C24H48N2O2 (space group P-1) / ML-r2SCAN+rVV10 / mean electron effective mass: 5 m_e
MgIn$_{2}$Te$_{2}$Se$_{2}$ (space group C2) / ML-r2SCAN+rVV10 / mean electron effective mass: 0.20 m_e